Values estimated by a neural network for materials that may not exist (not first-principles results).

ML-r²SCAN run on GaTiPt2 [Fm-3m] finished: formation enthalpy = -0.76 eV per atom
ML-r²SCAN run on Ca4Y2GaRh [I4mm] finished: formation enthalpy = -0.31 eV per atom
ML-r2SCAN+D4 run on ScAsSe [P4/nmm] finished: formation enthalpy = -1.38 eV per atom
ML-r2SCAN+rVV10 run on Nb2B3C3 [P321] finished: formation enthalpy = -0.37 eV per atom
ML-HSE run on CuBa2(AsO4)2 [P-1] finished: formation enthalpy = -1.97 eV per atom
ML-r²SCAN run on Ta4NiAl [P4/mcc] finished: formation enthalpy = -0.26 eV per atom
ML-r2SCANh run on K3Ta3O6(AlO3)2 [P-62m] finished: formation enthalpy = -3.01 eV per atom
ML-GGA-PBEsol run on Sc6AgGaC2 [Fm-3m] finished: formation enthalpy = -0.52 eV per atom
ML-r2SCAN+rVV10 run on GaYTeS [R3m] finished: formation enthalpy = -1.31 eV per atom
ML-r²SCAN run on YbRh(CO3)2 [P-1] finished: formation enthalpy = -1.73 eV per atom
ML-r²SCAN run on MgCu [Pm-3m] finished: formation enthalpy = -0.05 eV per atom
ML-r²SCAN run on LaPt3RhB [P6/mmm] finished: formation enthalpy = -0.81 eV per atom